Surrogate-model predictions

Formula & Theory & Remark & Interfacial work of separation [J/m^2] \\
\hline
P-3m1 Sb2Te(0001) on Pm-3n Nb3Au(100) & ML-predicted r²SCAN+rVV10 & - & 2.28 \\
Fd-3m MgCu2(111) on P6/mmm YCo5(0001) & ML-predicted r²SCAN+rVV10 & - & 3.93 \\
rhombohedral NaLuS2(0001) covered by hexagonal WB2(0001) & ML-predicted r²SCAN+rVV10 & this method failed a lab check: work of separation & 0.63 \\
palmierite-type Ba3P2O8(0001) covered by Cu3Au-type VIr3(111) & ML-predicted r²SCAN+rVV10 & this method failed a lab check: work of separation & 0.7 \\
trigonal SrMg2Bi2(10-11) covered by tetragonal Ta2B(101) & ML-predicted r²SCAN+rVV10 & this method failed a lab check: work of separation & 1.97 \\
scheelite-type SrMoO4(001)/Sr(111) interface & ML-predicted r²SCAN+rVV10 & this method failed a lab check: a work of adhesion's change between two substrates & 0.9 \\
tetragonal MgSiAs2(100) covered by zircon GdVO4(110) & ML-predicted r²SCAN+rVV10 & - & 1.01 \\
cubic LaSe(100) covered by cubic VH2(110) & ML-predicted r²SCAN+rVV10 & - & 1.84 \\
rhombohedral TlBiS2(10-14) covered by cubic CdS(110) & ML-predicted r²SCAN+rVV10 & - & 0.71 \\
R-3m Sb(01-15) on I4/mcm Mo5Ge3(101) & ML-predicted r²SCAN+rVV10 & - & 2.13 \\
P6422 TaSi2(10-11) on Fddd RuAl2(101) & ML-predicted r²SCAN+rVV10 & this method failed a lab check: work of separation & 3.34 \\
rhombohedral NaScO2(10-14) covered by orthorhombic Ni3B(001) & ML-predicted r²SCAN+rVV10 & this method failed a lab check: work of separation & 1.43 \\
I4/mcm Pt3Ge(101) on Im-3m Nb(110) & ML-predicted r²SCAN+rVV10 & - & 4.69 \\
cubic SrPd2(100) covered by L12 VRh3(110) & ML-predicted r²SCAN+rVV10 & - & 3.51 \\
wurtzite-stannite Cu2CdSiS4(110) covered by tetragonal Hf3Si2(111) & ML-predicted r²SCAN+rVV10 & this method failed a lab check: work of separation & 1.97 \\
hexagonal InN(10-10) covered by full-Heusler Co2FeAl(111) & ML-predicted r²SCAN+rVV10 & this method failed a lab check: work of separation & 2.57 \\
cubic YZn(100) covered by cubic HfRu(100) & ML-predicted r²SCAN+rVV10 & - & 4.39 \\
tetragonal Nb5Si3(100) covered by hexagonal Sr(0001) & ML-predicted r²SCAN+rVV10 & - & 1.88 \\
Cmcm BaPdS2(110) on R-3m RbDyO2(10-14) & ML-predicted r²SCAN+rVV10 & - & 0.56 \\
Immm RbO(001) on I4/mmm Ba3In2O6(001) & ML-predicted r²SCAN+rVV10 & - & 0.27 \\
tetragonal CoPt(100) covered by CsCl-type YbPd(110) & ML-predicted r²SCAN+rVV10 & - & 2.99 \\
palmierite-type Ba3P2O8(0001) covered by tetragonal Ti5Te4(110) & ML-predicted r²SCAN+rVV10 & this method failed a lab check: work of separation & 0.27 \\
P4mm PbTiO3(100) on F-43m TiCoSb(110) & ML-predicted r²SCAN+rVV10 & - & 1.75 \\
hexagonal Sc5Ge3(0001) covered by tetragonal TiAl(001) & ML-predicted r²SCAN+rVV10 & - & 3.12 \\